# Approximate values from a learned model (not first-principles results)

We ran ML-DFT (r2SCAN) on scandium platinum phosphide (ScPt₂P₃) (#139) and found that its plasma frequency is 3.96 eV.
We ran ML-DFT (r2SCAN) on TiCrCo (Amm2) and found that its plasma frequency is 2.04 eV.